Surrogate-model predictions

We ran estimated r2SCAN+rVV10 on Pm-3m Ni3Ge(110) on P3221 SiO2(10-10) (remark: this method failed a lab check: work of separation) and found that its W_sep is 2.53 J m-2.

When cubic RuAl(110) on cubic YB6(110) is calculated with estimated r2SCAN+rVV10, the W_sep is 4.04 J m-2.

When P-3m1 Co2AlSi2(0001) on P-421c Pd4Se(100) is calculated with estimated r2SCAN+rVV10, the W_sep is 4.12 J m-2.

When P63/mcm Ti5Si3(0001) on P63/m Si3N4(0001) is calculated with estimated r2SCAN+rVV10 (remark: this method failed a lab check: work of separation), the W_sep is 3.78 J m-2.

When tetragonal V5Si3(100) on cubic PbTe(110) is calculated with estimated r2SCAN+rVV10 (remark: this method failed a lab check: work of separation), the W_sep is 2.24 J m-2.

We ran estimated r2SCAN+rVV10 on orthorhombic Ni2Ge(101) on β-Ta2N(11-2-1) and found that its W_sep is 3.97 J m-2.

When orthorhombic CaZrO3(010) on tetragonal CuGaS2(101) is calculated with estimated r2SCAN+rVV10, the W_sep is 0.87 J m-2.

When Ce(111) bonded to HfGeO4(001) is calculated with estimated r2SCAN+rVV10 (remark: this method failed a lab check: a work of adhesion's change between two substrates), the W_sep is 2.78 J m-2.

When tetragonal Pt3Ge(101) on cubic NaCl(100) is calculated with estimated r2SCAN+rVV10 (remark: this method failed a lab check: work of separation), the W_sep is 0.44 J m-2.

We ran estimated r2SCAN+rVV10 on CsCl-type NdCd(110) on orthorhombic Sr2SnS4(100) (remark: this method failed a lab check: work of separation) and found that its W_sep is 1.41 J m-2.

We ran estimated r2SCAN+rVV10 on rutile RuO2(101) on hexagonal Hf(0001) and found that its W_sep is 6.02 J m-2.

We ran estimated r2SCAN+rVV10 on I4/mmm NbGa3(112) on Fd-3m YIr2(110) and found that its W_sep is 3.6 J m-2.

We ran estimated r2SCAN+rVV10 on tetragonal Mn2Au(001) on orthorhombic RuGa2(111) (remark: this method failed a lab check: work of separation) and found that its W_sep is 2.97 J m-2.

We ran estimated r2SCAN+rVV10 on tetragonal WB(001) on cubic Ta3Al2C(100) and found that its W_sep is 4.3 J m-2.

We ran estimated r2SCAN+rVV10 on P63/mcm Hf5Ge3(10-10) on Cmcm InPO4(001) (remark: this method failed a lab check: work of separation) and found that its W_sep is 3.1 J m-2.

We ran estimated r2SCAN+rVV10 on P6/mmm YSi2(11-20) on Cmcm YGe(001) and found that its W_sep is 1.48 J m-2.

We ran estimated r2SCAN+rVV10 on Pm-3m LaPb3(100) on P-1 Ca2V2O7(101) (remark: this method failed a lab check: work of separation) and found that its W_sep is 0.97 J m-2.

When α-V2C(110) on cubic Nb3Pt(110) is calculated with estimated r2SCAN+rVV10, the W_sep is 5.51 J m-2.

When orthorhombic V2B3(010) on CsCl-type TmTl(110) is calculated with estimated r2SCAN+rVV10, the W_sep is 3.13 J m-2.

When cubic BAs(111)B on hexagonal InN(0001)A is calculated with estimated r2SCAN+rVV10, the W_sep is 4.07 J m-2.

We ran estimated r2SCAN+rVV10 on P63/mmc Pm(0001) on I41/amd TiO2(101) (remark: this method failed a lab check: work of separation) and found that its W_sep is 2.29 J m-2.

When B2 YAg(110) on hexagonal Ti2InN(0001) is calculated with estimated r2SCAN+rVV10, the W_sep is 2.88 J m-2.

We ran estimated r2SCAN+rVV10 on CoAl(110) bonded to Sn-ended SrSnO3(010) (remark: this method failed a lab check: a work of adhesion's change between two substrates) and found that its W_sep is 2.13 J m-2.

We ran estimated r2SCAN+rVV10 on tetragonal Ga2Te5(101) on tetragonal Ga2AsP(112) [zincblende (110)] and found that its W_sep is 0.88 J m-2.